Within ML-DFT (r2SCAN), Cs3FeP2O8 in P21/m, #11 (remark: without LO-TO splitting) is found to have an ω_max(Γ) of 1145 cm⁻¹.

Ca5Mg2P6 in P2/c was studied in ML-DFT (r2SCAN) (remark: without LO-TO splitting), where its ω_max(Γ) equals 442 cm⁻¹.

Cs2Ge4O9 in P212121, #19 was studied in ML-r2SCAN0 (remark: without LO-TO splitting), where its ω_max(Γ) equals 972 cm⁻¹.

Within ML-r2SCAN+U, FeGa2SbO6 in P21/c, #14 (remark: without LO-TO splitting) is found to have an ω_max(Γ) of 730 cm⁻¹.

Within ML-r2SCAN+rVV10, MgAl6S4O28H12 in R-3m, #166 (remark: without LO-TO splitting) is found to have an ω_max(Γ) of 3674 cm⁻¹.

MnC4N2H4F2 in Imma was studied in ML-r2SCAN+rVV10 (remark: without LO-TO splitting), where its ω_max(Γ) equals 3301 cm⁻¹.

Within ML-r2SCAN+U, CuCr3Sb3PF16 in Pmn21, #31 (remark: without LO-TO splitting) is found to have an ω_max(Γ) of 672 cm⁻¹.

AgIn2Zn6LiS10 in R-3c, #167 was studied in ML-DFT (r2SCAN) (remark: without LO-TO splitting), where its ω_max(Γ) equals 389 cm⁻¹.

Within ML-r2SCAN+rVV10, FrK2H3 (francium potassium hydride) in P-3m1, #164 (remark: without LO-TO splitting) is found to have an ω_max(Γ) of 844 cm⁻¹.

TiOF in P4/mmm, #123 was studied in ML-DFT (r2SCAN) (remark: without LO-TO splitting), where its ω_max(Γ) equals 608 cm⁻¹.

Within ML-DFT (r2SCAN), Cs3AcV2O8 (cesium actinium vanadium oxide) in P-3m1, #164 (remark: without LO-TO splitting) is found to have an ω_max(Γ) of 927 cm⁻¹.

Within ML-hybrid DFT (HSE06), CuNbO3(CO2) in P-3 (remark: without LO-TO splitting) is found to have an ω_max(Γ) of 1632 cm⁻¹.

Within ML-DFT (r2SCAN), CaSbS2Cl in Pnma (remark: without LO-TO splitting) is found to have an ω_max(Γ) of 341 cm⁻¹.

RbSiAsTe in P63mc, #186 was studied in ML-r2SCAN+rVV10 (remark: without LO-TO splitting), where its ω_max(Γ) equals 450 cm⁻¹.

Within ML-DFT (r2SCAN), intermetallic YNi3Zn2 in P6422, #181 (remark: without LO-TO splitting) is found to have an ω_max(Γ) of 296 cm⁻¹.

Pt13S3 (platinum sulfide) in Fd-3m, #227 was studied in ML-DFT (r2SCAN) (remark: without LO-TO splitting), where its ω_max(Γ) equals 356 cm⁻¹.

AlSiS3 in P-31m, #162 was studied in ML-r2SCAN+rVV10 (remark: without LO-TO splitting), where its ω_max(Γ) equals 609 cm⁻¹.

Na3SrFe2P3O12 in C2/c, #15 was studied in ML-r2SCAN+U (remark: without LO-TO splitting), where its ω_max(Γ) equals 1135 cm⁻¹.

CaMgCoB2F12 in P4/mmm was studied in ML-r2SCAN+U+rVV10 (remark: without LO-TO splitting), where its ω_max(Γ) equals 1120 cm⁻¹.

Within ML-DFT (r2SCAN), NdYCr3O12 (neodymium yttrium chromium oxide) in P21/c, #14 (remark: without LO-TO splitting) is found to have an ω_max(Γ) of 1035 cm⁻¹.

Within ML-DFT (r2SCAN), VSrK2B5O12 in P21, #4 (remark: without LO-TO splitting) is found to have an ω_max(Γ) of 1522 cm⁻¹.

Within ML-r2SCAN+U, Li2MnGe3O8 in R-3m (remark: without LO-TO splitting) is found to have an ω_max(Γ) of 738 cm⁻¹.

Ba2BP3O8 in Fmm2, #42 was studied in ML-DFT (r2SCAN) (remark: without LO-TO splitting), where its ω_max(Γ) equals 1208 cm⁻¹.

Within ML-r2SCAN+rVV10, Cu2AsPS4 in Pmn21, #31 (remark: without LO-TO splitting) is found to have an ω_max(Γ) of 517 cm⁻¹.